Source of all values: a machine-learned model estimating the named method's output, not calculations or measurements. Some random noise has been added.

Method: ML-r²SCAN+rVV10; property: work of separation; structure: the niobium(110)/dititanium nitride (111) (anti-rutile structure) interface with a sheet density of 1.2e15 F atoms per cm² (remark: this method has passed no lab check, and failed one on pairs that react); value: 1.44 J m-2.
Entry for Ti-terminated pentatitanium trisilicide (0001) (Mn5Si3 structure) covered first with F at 2/3 monolayer coverage and then with titanium aluminide (101) (remark: this method has passed no lab check, and failed one on pairs that react): ML-r²SCAN+rVV10 relaxed work of separation (cost per unit area of detaching the film, with the impurity on the more favourable face) = 1.34 J m-2.
Here the work of separation (relaxed separated slabs minus the joined interface, per unit area, with the impurity on its preferred side) for indium(101) bonded to titanium monosilicide (210) (FeB structure) with a sheet density of 4.1e14 Cr atoms per cm² in between (remark: this method has passed no lab check, and failed one on pairs that react) is given by ML-r²SCAN+rVV10 as about 2.3 J m-2.
The ML-DFT-r2SCAN functional places the relaxed film-substrate work of separation for the chromium(110)/yttrium oxyfluoride (0001) (rhombohedral oxyfluoride structure) junction incorporating Cl at an areal density of 12.1 nm^-2 (remark: not checked against measurements) at 0.0 J m-2.
Note on a film of copper(001) on silica(101) (α-cristobalite structure) with 4.9e14 atoms/cm² of Al at the interface (remark: this method failed a lab check: a work of adhesion's change between two substrates): relaxed work of separation (impurity left on the energetically preferred surface) with ML-r²SCAN+rVV10 is about 0.2 J m-2.
Q: What is the ML-DFT-r2SCAN work of adhesion (energy per area to part the interface into relaxed surfaces, leaving the impurity where the energy is lower) for the interface between magnesium(0001) and W-terminated ditungsten boride (001) (CuAl2 structure) containing Ti at 3.8 atoms per nm² (remark: not checked against measurements)? A: about 2.3 J m-2.
In the case of the silver(111)/lanthanum oxybromide (001) (matlockite structure) interface with Mn at 0.33 monolayer coverage (remark: not checked against measurements), the film-substrate work of separation (including relaxation, with the impurity remaining on the surface where it is more stable) from ML-DFT-r2SCAN is 0.4 J m-2.
Estimated interfacial work of separation for aluminum(001) deposited over 1.00 ML of S on alumina(0001) (corundum structure) (remark: not checked against measurements) (ML-DFT-r2SCAN): 0.9 J m-2.
Evaluating the relaxed separation energy per unit area for titanium aluminide (101) deposited over 8.0e14 C atoms per square centimetre on ZrO2-terminated barium zirconate (001) (cubic perovskite structure) (remark: not checked against measurements) with ML-DFT-r2SCAN gives 0.9 J m-2.
The value we adopt for the ML-DFT-r2SCAN separation energy per unit area (after relaxation, impurity kept on the side that minimizes the energy) of sodium(110) on Ru-terminated ruthenium monosilicide (111) (caesium chloride structure) with N at an areal density of 8.2 nm^-2 where the two meet (remark: not checked against measurements) is 2.0 J m-2.
System: palladium(001) deposited over 1.2e15 atoms/cm² of H on tin dioxide (101) (rutile structure) (remark: not checked against measurements); functional: ML-DFT-r2SCAN; film-substrate work of separation (including relaxation, with the impurity remaining on the surface where it is more stable): about 0.82 J m-2.
Using ML-DFT-r2SCAN, we find that the work of adhesion (energy per area to part the interface into relaxed surfaces, leaving the impurity where the energy is lower) for a layer of ruthenium(0001) on a substrate of barium sulfate (100) (baryte structure) with an amount of B equivalent to 0.50 ML sandwiched between them (remark: not checked against measurements) is 0.5 J m-2.
